Machine-learning estimates, not calculations

SnO2(101) covered by InSbS3(001) / ML-estimated r²SCAN+rVV10 / work of interfacial separation: 0.67 J/m^2
Ag2SeO4(011) covered by VN(100) / ML-estimated r²SCAN+rVV10 (remark: this method failed a lab check: work of separation) / work of interfacial separation: 1.03 J/m^2
K2O(111) covered by Sr(0001) / ML-estimated r²SCAN+rVV10 (remark: this method failed a lab check: work of separation) / work of interfacial separation: 0.53 J/m^2
Fd-3m YPt2(110) on P42/n Hf3Ge(100) / ML-estimated r²SCAN+rVV10 / work of interfacial separation: 4.24 J/m^2
CaAg(001) covered by ScPt(110) / ML-estimated r²SCAN+rVV10 / work of interfacial separation: 1.73 J/m^2
InGaP2(112) [zincblende (110)] covered by ZnSe(110) / ML-estimated r²SCAN+rVV10 / work of interfacial separation: 1.43 J/m^2
Pm-3m PrB6(111) on Pnma SrCO3(001) / ML-estimated r²SCAN+rVV10 (remark: this method failed a lab check: work of separation) / work of interfacial separation: 0.75 J/m^2
BaMoO4(101) covered by In(101) / ML-estimated r²SCAN+rVV10 (remark: this method failed a lab check: work of separation) / work of interfacial separation: 0.42 J/m^2
Pbcn Mo2C(010) on I-4 Ti3Ge(110) / ML-estimated r²SCAN+rVV10 / work of interfacial separation: 5.31 J/m^2
RbDyS2(0001) covered by PdTe2(0001) / ML-estimated r²SCAN+rVV10 (remark: this method failed a lab check: work of separation) / work of interfacial separation: 0.34 J/m^2
SiSe2(010) covered by TbMg(100) / ML-estimated r²SCAN+rVV10 (remark: this method failed a lab check: work of separation) / work of interfacial separation: 2.64 J/m^2
PdCoO2(01-15) covered by BaNb7O9(001) / ML-estimated r²SCAN+rVV10 / work of interfacial separation: 2.02 J/m^2
Sn(101) covered by Nb3Pt(110) / ML-estimated r²SCAN+rVV10 / work of interfacial separation: 3.44 J/m^2
P6/mmm ZrB2(11-20) on I4/mcm AgAuF4(100) / ML-estimated r²SCAN+rVV10 (remark: this method failed a lab check: work of separation) / work of interfacial separation: 3.83 J/m^2
YF3(010) covered by HoNiSb(110) / ML-estimated r²SCAN+rVV10 / work of interfacial separation: 0.8 J/m^2
Ga(100) covered by Ni2Si(101) / ML-estimated r²SCAN+rVV10 / work of interfacial separation: 2.72 J/m^2
AlAsO4(0001) covered by Ag(111) / ML-estimated r²SCAN+rVV10 (remark: this method failed a lab check: work of separation) / work of interfacial separation: 0.77 J/m^2
Cu(111) bonded to Mo-terminated cubic perovskite-type SrMoO3(001) / ML-estimated r²SCAN+rVV10 (remark: this method has passed no lab check, and failed one on pairs that react) / work of separation (WoS): 1.66 J/m^2
NiAl(110) on Y2Si2O7(111) (thortveitite structure) / ML-estimated r²SCAN+rVV10 (remark: this method failed a lab check: a work of adhesion's change between two substrates) / work of separation (WoS): 0.93 J/m^2
Cr(100) covered by ZrTe2(0001) / ML-estimated r²SCAN+rVV10 / work of interfacial separation: 1.03 J/m^2
Cr(110) bonded to ilmenite-type MgTiO3(10−14) / ML-estimated r²SCAN+rVV10 (remark: this method failed a lab check: a work of adhesion's change between two substrates) / work of separation (WoS): 1.84 J/m^2
BiCuS2(100) covered by La2BiO2(101) / ML-estimated r²SCAN+rVV10 (remark: this method failed a lab check: work of separation) / work of interfacial separation: 1.05 J/m^2
TlF3(010) covered by CuRhO2(01-12) / ML-estimated r²SCAN+rVV10 / work of interfacial separation: 1.5 J/m^2
Zr3Te(110) covered by ScPt(110) / ML-estimated r²SCAN+rVV10 / work of interfacial separation: 3.01 J/m^2
I4/m Nb21S8(110) on Pm-3m LuPd(110) / ML-estimated r²SCAN+rVV10 / work of interfacial separation: 2.91 J/m^2
CuPd(110) on Nb2O5(110) (B-type pentoxide structure) / ML-estimated r²SCAN+rVV10 (remark: this method failed a lab check: a work of adhesion's change between two substrates) / work of separation (WoS): 1.13 J/m^2
BaZrN2(001) covered by PdCoO2(01-12) / ML-estimated r²SCAN+rVV10 (remark: this method failed a lab check: work of separation) / work of interfacial separation: 1.22 J/m^2
I4/mmm MoSi2(001) on Fm-3m Pt(111) / ML-estimated r²SCAN+rVV10 / work of interfacial separation: 4.96 J/m^2
Ga2Te5(101) covered by Nb21S8(110) / ML-estimated r²SCAN+rVV10 (remark: this method failed a lab check: work of separation) / work of interfacial separation: 3.01 J/m^2
Tm2O2S(01-11) covered by CuAu(101) / ML-estimated r²SCAN+rVV10 (remark: this method failed a lab check: work of separation) / work of interfacial separation: 1.2 J/m^2
Nb(110) covered by Hf5Te4(100) / ML-estimated r²SCAN+rVV10 / work of interfacial separation: 1.75 J/m^2
Pm-3n V3Si(111) on P63/mmc AuSn(0001) / ML-estimated r²SCAN+rVV10 / work of interfacial separation: 3.31 J/m^2